Rough figures, taken from calculations and perturbed at random.

The approximate HSE06 + spin-orbit coupling data give the valence band step from Al0.5Ga0.5N to Al0.25Ga0.75N for an Al0.25Ga0.75N/Al0.5Ga0.5N heterostructure (substrate: AlN(0001)) (remark: this method failed a lab check: barrier for holes) as about 0.3 eV.
For reference, the approximate HSE06 binding energy (positive if bound) for neutral pair from neutral constituents for a pair made of interstitial Li and a Lu-for-Hf substitution in monoclinic HfO2 is about 4.98 eV.
If you need the n-type SBH for the HoRh (110)/TlI (010) interface (remark: this method failed a lab check: a barrier's change between two metals on one substrate; 4f levels left out), approximate r2SCAN+rVV10 with HSE06 band edges gives about 0.3 eV.
In the case of a pair made of a Sr vacancy defect and a Na-for-Sr substitution in tetragonal SrTiO3 (remark: sensitive to the host's soft mode; the perfect host can distort, which the reference lacks), the metastable E_CBM - E(2−/3−) from approximate HSE06 is 3.4 eV.
The approximate HSE06 number for the binding energy (positive if bound) for EF at midgap of a pair made of interstitial F and a S-for-N substitution in wurtzite GaN (P63mc) (remark: F_i can rearrange into a lower defect) is about 0.62 eV.
The dopant segregation energy referenced to the bulk for substitutional P on Si site 1 (2 Ge and 2 Si neighbors) in layer 3 of the a-Ti0.50(Si,Ge)0.50/Si0.5Ge0.5 interface (sample 3), according to approximate HSE06 + spin-orbit coupling, is -1.0 eV.
In approximate r2SCAN+rVV10, the work of separation per unit area associated with a film of SrSn (111) on Cr3Si (110) is 2.22 J/m².
For Al0.125Ga0.875As/In0.25Al0.75P on GaAs(001), the approximate HSE06 + spin-orbit coupling valence band step from In0.25Al0.75P to Al0.125Ga0.875As is about 0.78 eV.
The value we adopt for the approximate HSE06 E(1−/2−) - E_VBM of a pair made of a Sc-for-Hf substitution and a F-for-O substitution in monoclinic HfO2 (remark: at or just beyond a band edge in HSE06) is 5.8 eV.
The approximate r2SCAN number for the Gibbs energy of GB segregation of Li in Rh at 900 K is about -0.30 eV.
Note that the approximate r2SCAN energy at the substitutional site in the sixth Si atomic layer relative to the main interface site for Se in place of Ge or Si at the interface of Si0.5Ge0.5 on Si(001) (1.69×10¹⁴ per cm²) (remark: the alloy is an ordered stand-in) is about 0.02 eV.
Note that the approximate HSE06 + spin-orbit coupling conduction band step from In0.125Al0.875As0.0625P0.9375 to GaAs for an In0.125Al0.875As0.0625P0.9375/GaAs heterostructure (substrate: GaAs(001)) is about 0.45 eV.
Within the approximate r2SCAN+rVV10 with HSE06 band edges approximation, the valence band step from BiTeI to InSe for BiTeI/InSe bilayer (remark: this method failed a lab check: barrier for holes) takes the value 0.0 eV.
Next is Ta with B in solid solution (550 K), where approximate r2SCAN puts the E_seg at the most stable site at about -3.09 eV.
For Zr3Bi on a-SiO2 (remark: a learned potential made the glass), we find the approximate r2SCAN work of separation W_sep without relaxation to be 1.41 J/m².
